{"compound": "tetragonal scandium indium palladium boride ScIn2PdB", "space_group": "P4/mmm, No. 123", "method": "ML-DFT-r2SCAN", "Im ε_inter at ħω = 3 eV": 13.9}
{"compound": "tetragonal intermetallic SrZr2Rh14W2", "space_group": "P4/mmm, No. 123", "method": "ML-DFT-r2SCAN", "Im ε_inter at ħω = 3 eV": 24.8}
{"compound": "Ca12P5N2", "space_group": "C2/m", "method": "ML-r2SCAN+rVV10", "Im ε_inter at ħω = 3 eV": 5.80}
{"compound": "hexagonal intermetallic La7Mn3", "space_group": "P6_3mc, No. 186", "method": "ML-DFT-r2SCAN", "Im ε_inter at ħω = 3 eV": 10.1}
{"compound": "tetragonal Zr2GaCu2AgPdPt", "space_group": "P4/nmm, No. 129", "method": "ML-DFT-r2SCAN", "Im ε_inter at ħω = 3 eV": 14.0}
{"compound": "orthorhombic intermetallic Th4GaV2", "space_group": "Cmcm, No. 63", "method": "ML-DFT-r2SCAN", "Im ε_inter at ħω = 3 eV": 14.7}
{"compound": "Sr2Y6Zn6GaSi5", "space_group": "P-1", "method": "ML-DFT-r2SCAN", "Im ε_inter at ħω = 3 eV": 12.1}
{"compound": "Ba2Ni3CoGa4", "space_group": "P21", "method": "ML-DFT-r2SCAN", "Im ε_inter at ħω = 3 eV": 8.9}
{"compound": "BaAg2Pt3", "space_group": "P6/mmm", "method": "ML-DFT-r2SCAN", "Im ε_inter at ħω = 3 eV": 11.2}
{"compound": "tetragonal Sc2NiPdCu2Sn2", "space_group": "P-4m2, No. 115", "method": "ML-DFT-r2SCAN", "Im ε_inter at ħω = 3 eV": 11.9}
{"compound": "orthorhombic intermetallic HfPd6Pt5", "space_group": "Immm, No. 71", "method": "ML-DFT-r2SCAN", "Im ε_inter at ħω = 3 eV": 13.4}
{"compound": "orthorhombic magnesium copper silicide Mg2Cu5Si3", "space_group": "Ibam, No. 72", "method": "ML-DFT-r2SCAN", "Im ε_inter at ħω = 3 eV": 12.9}